V<sub>5</sub>Ge<sub>3</sub> (space group I4/mcm) by ML-r2SCAN meta-GGA => permittivity at 633 nm (ε2) 22.8
SnSc<sub>4</sub>N<sub>2</sub>S (space group P-6m2) by ML-r2SCAN meta-GGA => lowest plasmon 14.3 eV
KRbGaSeO<sub>6</sub> (space group P2<sub>1</sub>/c) by ML-r2SCAN with spin–orbit coupling => r2SCAN gap with the coupling 2.34 eV
ZnHf3Nb2 (space group P-62m) by ML-r2SCAN meta-GGA => rms Fermi velocity 3.05 ×10⁵ m/s
In<sub>2</sub>Au<sub>4</sub>ZnAl<sub>3</sub> (space group P-4m2) by ML-r2SCAN meta-GGA => lowest plasma frequency 5.59 eV
Y<sub>3</sub>AsS<sub>3</sub> (space group P6<sub>3</sub>/m) by ML-r2SCAN+rVV10 => widest phonon gap 4 cm-1
Sr<sub>5</sub>Cu<sub>2</sub>O<sub>8</sub> (space group I4/mmm) by ML-r2SCAN+U => predicted band gap with spin-orbit coupling 1.02 eV
BaGa<sub>2</sub>As<sub>2</sub>S<sub>7</sub> (space group R32) by ML-r2SCAN meta-GGA => electron Frohlich coupling 2.78
V<sub>4</sub>O<sub>9</sub> (space group Cmmm) by ML-r2SCAN+U shifted to the HSE06 gap => onset of direct absorption at 10 per μm 2.74 eV
Bi<sub>2</sub>Au<sub>2</sub>Pd<sub>3</sub> (space group C2/m) by ML-r2SCAN meta-GGA => width of hyperbolic range 0.000 eV
ordered YZn<sub>0.2</sub>Mg<sub>0.8</sub> (space group P4/mmm) by ML-r2SCAN meta-GGA => elastic constant (C13) 39 GPa
Ag<sub>8</sub>SeF<sub>6</sub> (space group R-3) by ML-r2SCAN+U => minimum lattice thermal conductivity 0.449 W/(m K)